Approximate values: calculated results with some random noise added.

The entry for the In<sub>0.25</sub>Ga<sub>0.75</sub>N/GaN(0001) heterostructure with an interfacial N atom replaced by Se (2.85×10¹⁴ per cm²) records the approximate r2SCAN segregation energy (from the interior of GaN) as about -0.5 eV.
The approximate r2SCAN+rVV10 with HSE06 band edges data give the conduction offset (film less substrate) for hexagonal ZnO(10-10) on top of perovskite YScO<sub>3</sub>(110) as -2.7 eV.
The approximate HSE06 value of the binding energy (positive if they attract) (between neutral defects) for the complex formed by a Si-on-La substitution and an Y-on-La substitution (Si<sub>La</sub>–Y<sub>La</sub>) in A-type La<sub>2</sub>O<sub>3</sub> is 0.3 eV.
Method: approximate r2SCAN (Ansatz, on a learned potential's structure, mesh ang: 48); property: segregation energy per defect; structure: a (21-30) grain boundary in Ru with O in hole 1; value: about -2.28 eV.
Q: What is the approximate r2SCAN+rVV10 with HSE06 band edges electron barrier from the lower sheet into the upper for 1L-SnSb<sub>2</sub>Te<sub>4</sub>/1L-PtSTe? A: -0.39 eV.
This section concerns Sc vacancy in cubic Sc2O3 (Ia-3) (remark: the host may rearrange around v_Sc(+1)), whose transition level above valence band (+1/0) in approximate r2SCAN is about 0.12 eV.
[approximate HSE06] The binding energy (positive if they attract) (between neutral defects) for the complex formed by a vanadium-on-Si substitution and interstitial H in 4H-SiC is about 1.71 eV.
Approximate HSE06 | H as an interstitial at the interface of Si0.5Ge0.5 on Si(111) (1.95×10¹⁴ per cm²) (remark: the alloy is an ordered stand-in) | partition energy (inside Si0.5Ge0.5 less inside Si) | about 0.10 eV
Modelling the complex formed by a F-on-O substitution and a La-on-Hf substitution (F<sub>O</sub>–La<sub>Hf</sub>) in ferroelectric orthorhombic HfO<sub>2</sub> with approximate PBE0, one finds that the transition level above valence band (0/-2) is about 5.5 eV.
The value we adopt for the approximate r2SCAN (VASP, relaxed) segregation energy from the bulk of a-Ti<sub>0.50</sub>Si<sub>0.50</sub>/Si contact sample #8 with Si-site Se in the film (site #7, neighbors 6 × Ti, 2 × Si) is about -1.6 eV.
The value we adopt for the approximate r2SCAN segregation energy per defect of Cu Σ11(113) with C_i at GB site 1, C_Cu at the loose site and P_Cu at the tight site (cell ×3) is -0.12 eV.
For the transition level above valence band (+2/+1) for the complex formed by a Ge-on-Al substitution and a N-on-O substitution (Ge<sub>Al</sub>–N<sub>O</sub>) in alpha-Al<sub>2</sub>O<sub>3</sub>, the approximate PBE0 value is about 1.75 eV.
The approximate HSE06 data give the binding energy (positive if they attract) (vanadium_Si(0) + C_i(+1) → vanadium_Si–C_i(+1)) for the complex formed by a vanadium-on-Si substitution and interstitial C in 4H-SiC as about 1.70 eV.
For a system consisting of a (100) twist grain boundary (Σ = 5) in copper decorated with C in void 1 and S in place of the tight-site atom, the approximate r2SCAN segregation energy per defect is -0.53 eV.
With approximate r2SCAN, the free energy of segregation to grain boundaries for Fe in Ta at 650 K is about -0.9 eV.
